| Compound | Space group | System | Method | Remark | Result |
|---|---|---|---|---|---|
| In₅Ga₄ | C2/m | - | ML-r²SCAN | - | estimated band gap Eg 0.00 eV |
| Tl₂Cd₃F₈ | P222₁ | - | ML-r2SCAN+U | - | electron effective mass m* 1.01 m₀ |
| amorphous Zn47Ge32B21 oxide | - | - | ML-r2SCAN with HSE06's shift | a learned potential made the glass; this method failed a lab check | estimated band gap energy by the Tauc method 3.72 eV |
| amorphous As38Ga20S13Te29 | - | - | ML-r2SCAN+D3 | a learned potential made the glass | ΔEf -0.14 eV/atom |
| U₂W₃Si₄ | C2/m | - | ML-r²SCAN | - | intraband plasma frequency 1.88 eV |
| Cs₂HgSiTe₄(101) surface | Fddd | - | ML-r²SCAN | - | IP 4.26 eV |
| Al₂O₃–La₃Ru interface | - | - | ML-r²SCAN | a learned potential made the glass | work of separation W_sep without relaxation 2.77 J/m^2 |
| AlAs(001) with a WGe₂ overlayer | - | - | ML-r²SCAN | - | interface energy per unit area 1.45 J/m^2 |
| ThTe₆Mo₆Se₈ | P6̄m2 | - | ML-r²SCAN | - | r2SCAN electronic dielectric constant 13.9 |
| RbAlP | P3̄m1 | - | ML-r²SCAN | - | intraband plasma frequency 2.43 eV |
| Cd₂Ge₂As₃P | C2 | Ag replacing Cd (Ag(Cd)) | ML-HSE | further charges may be stable | (0/-) thermodynamic transition level above the valence band edge 0.01 eV |
| La3Ni8Al | R3m | (01-12) surface | ML-r²SCAN | - | γ_surf 1.25 J/m^2 |
| CaTiO₃ | Pna2₁ | - | ML-r²SCAN | - | high-frequency relative permittivity 5.41 |
| amorphous Sn55As27Sc18 oxide | - | - | ML-r2SCAN with HSE06's shift | a learned potential made the glass; this method failed a lab check | estimated band gap energy by the Tauc method 3.14 eV |
| monoclinic ScAl₃N₄(010) [wurtzite (11-20)] contacted by δ-Ni₂Si(001), lattice match 2 | - | - | ML-r2SCAN+rVV10 with HSE06 band edges | this method failed a lab check | n-type Schottky barrier 2.39 eV |
| Ba₅Sr₅Ta₆V₆O₃₆ | I4/mmm | - | ML-r²SCAN | - | estimated band gap Eg 0.00 eV |
| Y₁₂In₃GaSe₂₄ | Cmc2₁ | - | ML-r2SCAN+rVV10 | - | electron effective mass m* 0.65 m₀ |
| ZnIn₂TeSe₃ | P1 | H replacing Te (H(Te)), in the growth that favours it most | ML-r2SCAN+rVV10 with HSE06 band edges | further charges may be stable | energy of defect formation with the Fermi level at the gap centre 1.54 eV |
| a-Sb₂₇Se₄₆Te₂₇ | - | - | ML-HSE | a learned potential made the glass | estimated bandgap without tail states 1.29 eV |
| amorphous Si58Ca42 oxynitride with 38% N | - | - | ML-r2SCAN+rVV10 | a learned potential made the glass | energy of formation -2.44 eV/atom |
| Au | - | isolated Sn solute atom | ML-r²SCAN | - | solution energy E_sol (elemental solute reference) 0.10 eV |
| MgSe₀.₇₅Te₀.₂₅/Hg₀.₀₆₂₅Mg₀.₉₃₇₅Se interface on InAs(001) | - | - | ML-HSE06 + SOC | this method failed a lab check | CBM of Hg₀.₀₆₂₅Mg₀.₉₃₇₅Se relative to MgSe₀.₇₅Te₀.₂₅ -0.36 eV |
| ZrO₂–Au₃Ag interface | - | - | ML-r²SCAN | a learned potential made the glass | work of separation W_sep without relaxation 0.57 J/m^2 |
| Sb₂Se₃ | P2₁/m | neutral Se monovacancy (V(Se)), Se-rich | ML-r2SCAN+rVV10 | - | ΔEf 1.42 eV |